Estimates, from a fitted model

# ML-estimated direct band gap [eV]; ML-estimated Debye temperature θ_D [K]
Si$_{0.9}$S$_{0.1}$ 1.37 498
ZnAl$_{0.97}$Ga$_{1.03}$O$_{4}$ 5.77 637
Cr0.14Ge0.86O2 4.24 532
SrMg$_{2}$P$_{2}$ 2.77 424
Ti$_{0.15}$Zr$_{0.85}$NBr 2.34 257
CoGe$_{0.02}$Si$_{2.98}$P$_{3}$ (P2$_{1}$) 1.56 622
(MoH3NH3)3Bi2O9 (P63/mmc) 3.48 271
RbCdAsS$_{4}$ 3.13 190
CeCoO$_{3}$ (Pnma) 1.78 409
BAs0.25P0.75 2.90 845
Mg8ZnSb4 1.33 285
Rb$_{2}$PdSi$_{2}$ 1.66 190
Sr$_{4}$P$_{2}$S$_{9}$ 3.58 273
Mn$_{3}$Ga$_{6}$Ge$_{2}$Se$_{14}$ 2.11 228
In$_{0.92}$Ga$_{0.08}$As$_{0.8}$P$_{0.2}$ 0.83 256
La$_{0.75}$Nd$_{0.25}$WN$_{3}$ 2.08 393